Estimates, from a fitted model

# ML-estimated band gap [electronvolts]; ML-estimated melting point [kelvin]; ML-estimated bulk modulus [GPa]
strontium thallium tin sulfide SrTl2SnS4 [R3c] = 2.10 1000 26
AlSb0.08As0.92 = 1.97 1800 73
Fe5PS10 = 0.98 1200 60
K0.248Na0.744Lu1.096Gd0.03S2 = 3.85 1900 52
yttrium silver copper telluride YAg0.99Cu0.01Te2 = 1.25 1300 44
BrCa2Fe3O9Sr3 = 2.08 1800 100
Lu2.85Sb0.15GaFeS7 = 1.47 1600 73
erbium gallium sulfide ErGa3S6 = 2.82 1400 53
Zn1.69Ni0.384Cu0.896V2Se8 [P-1] = 0.65 1100 42
Zn1.007Te0.8883Se0.0567Sb0.049 = 1.98 1400 50
hafnium zirconium sulfide Hf0.95Zr0.05S3 = 2.11 1600 46
barium cadmium zinc nitride Ba2Cd0.97Zn0.03N2 = 1.16 1200 51
In2Se0.9Te2.1 = 1.11 1000 26
barium potassium silver sulfide Ba2KAg3S5 = 1.55 1200 40
thulium praseodymium selenide TmPrSe3 = 1.57 1800 69
Cu1.6SiAg6.4S6 = 1.53 1100 58